crystal; space group; functional; elastic tensor component C44 [GPa]
La7InBi6As3; P-62m; ML-r²SCAN+rVV10; 30
NiRh3Pd4; P4/mmm; ML-r2SCAN meta-GGA; 109